Q: What does ML-r2SCAN give for BaN2P (Cmcm)?
A: The elastic constant (C66) is 25.5 GPa.

Task: estimate the ML-HSE06 result for Zn$_{3}$NiO$_{4}$ (Pmn2$_{1}$).
Answer: refractive index 1.99